Estimated by a model fitted to DFT

Task: estimate the ML-HSE06 result for Te in place of one Ge atom paired with a C interstitial in diamond-cubic Ge (Fd-3m) (remark: shallow levels aren't counted).
Answer: ε(+1/0) measured down from the conduction band edge 0.28 eV

Task: estimate the surrogate r2SCAN result for interstitial Pt diffusion in MoS2 (P63/mmc) (bulk 2H, charge +1).
Answer: energy barrier for diffusion (excluding formation) 0.81 eV

Q: What does ML-predicted HSE06 give for the V_Cd-Fe_i pair in zinc-blende CdTe (F-43m) (remark: shallow levels aren't counted)?
A: The CBM-referenced depth of ε(+2/+1) is 1.43 eV.

Task: estimate the ML-predicted r2SCAN result for interstitial Ru carrying total charge +1 in YOF (rhombohedral).
Answer: activation energy for migration 2.13 eV

Task: estimate the ML-predicted HSE06 result for the Fe_Si substitutional defect next to the H_i defect in hafnon, HfSiO4.
Answer: energy gain upon Fe_Si(-1) + H_i(+1) → Fe_Si–H_i(0) 0.88 eV

Q: What does estimated HSE06 give for a pair made of substitutional In and interstitial vanadium in diamond cubic Si (#227) (remark: shallow levels aren't counted)?
A: The (0/1+) charge transition level above the VBM is 0.85 eV.

Task: estimate the ML-predicted HSE06 result for a complex of an extra, interstitial C atom and a F interstitial in zinc-blende GaAs (remark: shallow levels aren't counted).
Answer: 0/-1 charge-state transition energy above the VBM 0.63 eV

Task: estimate the estimated r²SCAN result for interstitial vanadium diffusion in ordered zinc-blende SiGe (charge state 0).
Answer: migration barrier 1.39 eV

Q: What does ML-estimated r2SCAN give for interstitially diffusing Zn [+1] in diamond?
A: The energy barrier for diffusion (excluding formation) is 0.55 eV.

Q: What does surrogate HSE06 give for Ta substituting for Zr beside Lu at a Zr site in Hf0.5Zr0.5O2 in hafnia's polar orthorhombic form, with Hf and Zr in alternate (001) planes (remark: shallow levels aren't counted)?
A: The position of the +1/0 level above the VBM is 0.45 eV.

Q: What does ML-estimated HSE06 give for a Li_i interstitial next to interstitial nitrogen in wurtzite GaN?
A: The binding energy for Li_i(+1) + N_i(-1) → Li_i–N_i(0) is 1.4 eV.

Q: What does ML-estimated HSE06 give for Mg on Cu's site next to interstitial C in Cu2O (Pn-3m)?
A: The neutral binding energy is 1.64 eV.

Task: estimate the ML-HSE06 result for the K_In-La_In complex in bixbyite In2O3 (Ia-3) (remark: shallow levels aren't counted).
Answer: transition level above valence band (0/-1) 0.98 eV

Task: estimate the ML-HSE06 result for a complex of Ge on the In site and Si in place of one In atom in InGaZnO4 (P2/m) (an ordered alloy).
Answer: binding energy associated with Ge_In(+1) + Si_In(+1) → Ge_In–Si_In(+2) -0.15 eV

Q: What does estimated HSE06 give for a complex of an Ag_Ti substitution and substitutional fluorine on the oxygen sublattice in rutile TiO2 (remark: shallow levels aren't counted)?
A: The +2/+1 level, VBM-referenced is 0.22 eV.

Q: What does surrogate HSE06 give for the As interstitial carrying total charge +3 in SrTiO3 (I4/mcm) (tetragonal)?
A: The kinetic barrier to long-range diffusion is 1.09 eV.

Task: estimate the ML-HSE06 result for the first-neighbour pair formed by P substituting for O and a single Ga atom replacing Al in α-Al2O3 (remark: shallow levels aren't counted).
Answer: position of the -1/-3 level above the VBM 7.76 eV

Q: What does ML-estimated HSE06 give for the Ga_Ge-Te_O complex in rutile GeO2?
A: The Fermi-level-dependent binding energy at mid-gap is 0.17 eV.

Task: estimate the ML-predicted HSE06 result for B on Al's site next to interstitial Mn in wurtzite AlN (P63mc) (remark: shallow levels aren't counted).
Answer: ε(+3/+2) above the valence band maximum 1 eV

Q: What does ML-predicted HSE06 give for indium on the boron site next to magnesium on the boron site in cubic BN (remark: shallow levels aren't counted)?
A: The charge transition level (0/-1) below the conduction band minimum is 4.36 eV.

Q: What does ML-predicted HSE06 give for a nearest-neighbor pair of a beryllium interstitial and substitutional titanium on the silicon sublattice in β-Si3N4 (remark: shallow levels aren't counted)?
A: The ε(0/-1) above the valence band maximum is 4.51 eV.

Task: estimate the ML-estimated HSE06 result for the 1NN complex of a single N interstitial with the Ca_C substitutional defect in 4H-SiC (P63mc).
Answer: binding energy for Ca_C(-2) + N_i(-1) → Ca_C–N_i(-3) -0.42 eV

Q: What does ML-HSE06 give for the 1NN complex of Ga at an interstitial site with Ta substituting for Ga in β-Ga2O3?
A: The binding energy (positive if they attract) (Ta_Ga(+1) + Ga_i(+2) → Ta_Ga–Ga_i(+3)) is 0.37 eV.

Q: What does ML-HSE06 give for Zr on interstitial sites, q = +4 in garnet Y3Al5O12?
A: The kinetic barrier to long-range diffusion is 1.7 eV.